Rough figures, taken from calculations and perturbed at random

rutile SnO2, extra, interstitial H atom beside Sb at a Sn site by approximate HSE06 => binding energy associated with Sb_Sn(+1) + H_i(+1) → Sb_Sn–H_i(+2) -0.42 eV
wurtzite AlN (P63mc), Zn on Al's site next to interstitial H by approximate HSE06 => position of the 0/-2 level above the VBM 4.24 eV
crystalline InGaZnO4, with Ga and Zn ordered in rows, Li substituting for Zn and the Al-on-Zn substitution side by side by approximate HSE06 => Fermi-level-dependent binding energy at the valence band's top -0.62 eV
diamond cubic Si (Fd-3m), nearest-neighbor pair of P on the Si site and an As atom occupying a Si site by approximate HSE06 => +2/+1 charge-state transition energy above the VBM 0.08 eV
BAs (F-43m), interstitial Ar carrying total charge 0, zinc-blende by approximate r2SCAN => migration barrier (in all three dimensions) 1.44 eV
β-Ga2O3 (C2/m), Li replacing a Ga atom next to Si in place of one Ga atom by approximate HSE06 => location of ε(0/-1) above the valence band edge 1.32 eV
wurtzite GaN (P63mc), complex of one Sc atom in place of a host Ga atom and one N atom in an interstitial position at nearest-neighbour separation by approximate HSE06 => binding energy for all-neutral constituents 0.75 eV
4H-SiC, Cl atom occupying a C site by approximate HSE06 => transition level above valence band (0/-1) 2.86 eV
orthorhombic Si2N2O, substitutional C on the N sublattice next to the O vacancy by approximate HSE06 => +2/+1 charge-state transition energy above the VBM 0.13 eV
monoclinic ZrO2, 1NN complex of a single Ga atom replacing Zr with Nb at a site normally held by Zr by approximate HSE06 => binding energy (positive if they attract) (between neutral defects) 3.47 eV
ZnSe (F-43m), interstitial Ge atoms carrying total charge 0, zinc-blende by approximate r2SCAN => migration energy (in all three dimensions) 0.04 eV
ferroelectric orthorhombic HfO2, nearest-neighbor pair of Y replacing a Hf atom and a Sc atom occupying a Hf site by approximate HSE06 => fixed-charge binding energy (q = -2) -0.19 eV
bulk hexagonal BN, mobile interstitial Mn with charge 0, unpaired electrons: 3 by approximate r2SCAN => long-range migration barrier (within the (0 0 1) plane) 1.04 eV
C-type Y2O3, Si in place of one Y atom next to interstitial O by approximate HSE06 (remark: the host may rearrange around Si_Y–O_i(+3)) => binding energy (positive if they attract) (Si_Y(+2) + O_i(+1) → Si_Y–O_i(+3)) 0.73 eV
GaP (F-43m), interstitial H diffusion, zinc-blende, charge -1 by approximate r2SCAN => long-range migration barrier (in all three dimensions) 1.05 eV
hafnon, HfSiO4, N occupying one O site paired with Al on the Si sublattice at nearest-neighbour distance by approximate HSE06 (remark: Al_Si–N_O(+4) has rearranged away from the named sites) => +4/+3 thermodynamic level (from VBM) 1.12 eV
litharge-type SnO, nearest-neighbour configuration of F substituting for O and F on the O sublattice by approximate HSE06 => fixed-charge binding energy (q = +2) -0.08 eV
CaF2, Be_i(+2), fluorite-type by approximate r2SCAN => activation energy for migration (in all three dimensions) 1.13 eV
Hf0.5Zr0.5O2 in hafnia's polar orthorhombic form, with Hf and Zr in alternate (001) planes, Ta substituting for Hf directly beside Y at a site normally held by Zr by approximate HSE06 => energy of the +1/0 transition below the conduction band bottom 4.58 eV
θ-Al2O3, single Si atom replacing Al directly beside the Ga-on-Al substitution by approximate HSE06 => binding energy evaluated at the valence band's top -0.27 eV
zinc-blende GaAs (F-43m), first-neighbour pair formed by one B atom in place of a host Ga atom and a single Li interstitial by approximate HSE06 => binding energy in the neutral charge state -0.15 eV
β-Si3N4, O in place of one N atom by approximate HSE06 (remark: the host may rearrange around O_N(-1)) => transition level below conduction band (+1/-1) 2.17 eV
bixbyite In2O3, Be on In's site by approximate HSE06 => location of ε(0/-1) above the valence band edge 1.38 eV
MgO (Fm-3m), Mg vacancy by approximate HSE06 => transition level above valence band (+1/0) 0.95 eV